Estimated by a model fitted to DFT

ML-predicted HSE06 gives P on the Si site beside I at a C site in 4H-SiC (P63mc) a complex binding energy, I_C(+1) + P_Si(+1) → I_C–P_Si(+2) of 0.48 eV.

ML-predicted HSE06 predicts that substitutional C on the Hf site with Ca substituting for Hf as its nearest neighbour in monoclinic HfO2 (P21/c) has an energy released by the reaction C_Hf(+1) + Ca_Hf(0) → C_Hf–Ca_Hf(+1) of 1.52 eV.

ML-estimated HSE06 predicts that interstitial O next to substitutional Ga on the Zr site in monoclinic ZrO2 has a pair binding energy for a Fermi level at the host's own trapped hole's level of 0.72 eV.